Machine-learning estimates, not calculations

Ge-I, arsenic replacing a germanium atom paired with a zinc atom occupying a germanium site by ML-estimated HSE06 => binding energy with pair and constituents neutral 1.62 eV
monoclinic HfO2, Ca on Hf's site next to interstitial Fe by ML-predicted HSE06 (remark: shallow levels aren't counted) => energy of the +2/+1 transition below the conduction band bottom 4.54 eV
zinc-blende SiGe (F-43m), nearest-neighbor pair of interstitial nitrogen and phosphorus on the silicon site, an ordered alloy by estimated HSE06 (remark: shallow levels aren't counted) => +1/0 level relative to the VBM 0.09 eV
β-Si3N4, complex of Ga on the N site and P substituting for Si by ML-predicted HSE06 (remark: shallow levels aren't counted) => -1/-2 thermodynamic level (from VBM) 4.42 eV